# Properties predicted by machine learning for materials that may not exist (not first-principles results)

[ML-r²SCAN] InRu5Y2B2 [Cm]: root mean square (RMS) electron velocity on the Fermi surface = 2.8 ×10⁵ m/s
[ML-r2SCAN+U] PtOs2FeSeO7 [C2/c]: root mean square (RMS) electron velocity on the Fermi surface = 1.9 ×10⁵ m/s
[ML-r²SCAN] Ag6Sr5Ca [Cmmm]: root mean square (RMS) electron velocity on the Fermi surface = 6.0 ×10⁵ m/s
[ML-r²SCAN] CaMnCd [Ima2]: root mean square (RMS) electron velocity on the Fermi surface = 3.3 ×10⁵ m/s
[ML-r²SCAN] Ba6Fe2Ni7Ag3 [P-6]: root mean square (RMS) electron velocity on the Fermi surface = 2.2 ×10⁵ m/s
[ML-r²SCAN] Hf3CaP [P4/nmm]: root mean square (RMS) electron velocity on the Fermi surface = 3.6 ×10⁵ m/s
[ML-r²SCAN] Pt12NiCr2Sc [P4/mmm]: root mean square (RMS) electron velocity on the Fermi surface = 2.7 ×10⁵ m/s
[ML-r²SCAN] Al3Sr2Ge [Fmmm]: root mean square (RMS) electron velocity on the Fermi surface = 4.4 ×10⁵ m/s